Surrogate-model predictions

Compound & Theory & Remark & Work of separation [J/m²] \\
\hline
cubic SrHg (111) on an orthorhombic Pd$_2$B (010) substrate & ML-r²SCAN+rVV10 & - & 2.26 \\
L12 CuAu$_3$ (100) on a kesterite Cu$_2$ZnGeTe$_4$ (001) substrate & ML-r²SCAN+rVV10 & this method failed a lab check: work of separation & 1.63 \\